| Compound | Theory | Grain boundary segregation free energy [eV] |
|---|---|---|
| Co(Rh) alloy at 500 K | ML-r2SCAN | -0.24 |
| Cd in Pd at 700 K | ML-r2SCAN | -0.14 |
| Pb in Pt at 600 K | ML-r2SCAN | -0.58 |
| W(C) alloy at 550 K | ML-r2SCAN | -2.85 |
| Au(Ru) alloy at 500 K | ML-r2SCAN | -0.10 |
| Rh(Hf) alloy at 600 K | ML-r2SCAN | -0.35 |
| Au(Pd) alloy at 800 K | ML-r2SCAN | -0.06 |
| Na in Ag at 550 K | ML-r2SCAN | -0.26 |
| Ru(V) alloy at 550 K | ML-r2SCAN | -0.18 |
| Pd(W) alloy at 900 K | ML-r2SCAN | -0.14 |
| Ni in Mo at 600 K | ML-r2SCAN | -1.22 |
| Ir(Tc) alloy at 600 K | ML-r2SCAN | -0.06 |
| Cu(Mg) alloy at 700 K | ML-r2SCAN | -0.45 |
| Mg in Cu at 550 K | ML-r2SCAN | -0.47 |
| Mo(N) alloy at 650 K | ML-r2SCAN | -2.13 |
| Cr in Ir at 650 K | ML-r2SCAN | -0.11 |
| Te in hcp Co at 500 K | ML-r2SCAN | -0.78 |
| Rh(Cu) alloy at 450 K | ML-r2SCAN | -0.23 |
| Mo(Re) alloy at 400 K | ML-r2SCAN | -0.37 |
| Ta(Tl) alloy at 400 K | ML-r2SCAN | -0.56 |
| Cu(Bi) alloy at 850 K | ML-r2SCAN | -1.01 |
| Pd(Rh) alloy at 450 K | ML-r2SCAN | -0.11 |
| Cu(Ge) alloy at 800 K | ML-r2SCAN | -0.38 |
| Ta in W at 900 K | ML-r2SCAN | -0.19 |
| Ga in Cu at 850 K | ML-r2SCAN | -0.22 |
| Pt(Mg) alloy at 400 K | ML-r2SCAN | -0.02 |
| Ta(W) alloy at 800 K | ML-r2SCAN | -0.12 |
| Al(I) alloy at 850 K | ML-r2SCAN | -1.76 |
| Rh(I) alloy at 450 K | ML-r2SCAN | -1.35 |
| Ru(Sn) alloy at 600 K | ML-r2SCAN | -0.70 |
| Cl in the Al matrix (T = 600 K) | ML-r2SCAN | -1.41 |
| Cu(O) alloy at 500 K | ML-r2SCAN | -0.87 |